At the ML-r²SCAN+rVV10 level, Ce<sub>3</sub>Bi<sub>2</sub>H<sub>5</sub>I<sub>5</sub>Cl<sub>5</sub> in P1, triclinic shows a distance to the next conduction band of its spin of 0.03 eV.
According to ML-r²SCAN+rVV10, CsYSbF7 in P21/c has a transverse sound speed of 1.87 km/s.
According to ML-r²SCAN+rVV10, TaNbAg<sub>6</sub>S<sub>8</sub> in P2<sub>1</sub>, monoclinic has a net magnetic moment of 0.000 μB/atom.
According to ML-r²SCAN+U and HSE06, MgTe<sub>2</sub>Si<sub>4</sub>O<sub>12</sub> in C2, monoclinic has an electronic polarisability of 24.7 Å³ per formula unit.
According to ML-r²SCAN+rVV10, Cs<sub>2</sub>LiVS<sub>4</sub> in Fddd, orthorhombic (300 K) has a lattice thermal conductivity of 0.59 W/(m K).
At the ML-DFT-r2SCAN level, YAgS<sub>2</sub> in P4<sub>1</sub>2<sub>1</sub>2, tetragonal shows an elastic constant (C44) of 25.1 GPa.
According to ML-r²SCAN+rVV10 and r²SCAN, Cd<sub>9</sub>Te<sub>6</sub>SeS<sub>2</sub> in Cmme, orthorhombic has a hole Frohlich coupling of 0.92.
According to ML-r²SCAN+rVV10, tetragonal zirconia-type zirconia(001) covered by CuZn(110) has a spacing of 2.06 Å.
According to ML-DFT-r2SCAN, RbFePF in P4/nmm, tetragonal has a hole mass (in the ab plane) of 0.73 m_e.
According to ML-DFT-r2SCAN, Y<sub>2</sub>MnNiSi<sub>2</sub> in R3, rhombohedral has an elastic constant (C33) of 162 GPa.
According to ML-DFT-r2SCAN, MoW2Cr3 in P4/mmm has a magnetisation of 0.027 T.
At the ML-r²SCAN+U level, EuAl<sub>3</sub>In<sub>4</sub>O<sub>12</sub> in Im-3, cubic shows a vibrational free energy (100 K) of 68.8 meV/atom.
According to ML-DFT-r2SCAN, La<sub>2</sub>Mg in I4/mmm, tetragonal has a Young's modulus of 46.6 GPa.
According to ML-DFT-r2SCAN, FeCo<sub>2</sub>InN in P4/mmm, tetragonal has a resistivity times mean free path along worst axis of 28.1 ×10⁻¹⁶ Ω m².
At the ML-DFT-r2SCAN level, TaPd<sub>2</sub>Au<sub>6</sub> in C2/m, monoclinic shows a states at the Fermi level of 0.396 per eV per atom.
According to ML-r²SCAN+rVV10, Tl2ZrF6 in C2/m has an electron density of states mass of 1.26 m_e.